Approximate values from a learned model for known or invented materials (not calculations)

Formula & Functional & Valence offset (film less substrate) [eV] \\
\hline
SrZnO₂(001)/Ca₂SnO₄(010) stack & ML-r2SCAN+rVV10 with HSE06 band edges & 0.68 \\
Fm-3m Xe(111) on Pm-3m SrZrO3(110) & ML-r2SCAN+rVV10 with HSE06 band edges & -1.35 \\